# Neural-network predictions for materials that may not exist (not simulated directly)

Calculations on tetragonal Sr5OS4 (I-4m2) (calculated at 300 K) with ML-r²SCAN yield an isotopically pure lattice thermal conductivity of 3.7 W/(m K).
Calculations on triclinic WAlAuO6 (P1) (temperature: 300) with ML-r²SCAN yield a mean lattice thermal conductivity with one isotope of each element at 300 K by the Boltzmann equation in r2SCAN of 9.2 W/(m K).
Calculations on orthorhombic SrCd3O4 (Pmn21) (calculated at 300 K) with ML-r²SCAN yield an isotopically pure lattice thermal conductivity of 5.2 W/(m K).
Calculations on monoclinic Sr7BaAs4PN7 (C2/m) (calculated at 300 K) with ML-r²SCAN yield an isotopically pure lattice thermal conductivity of 1.57 W/(m K).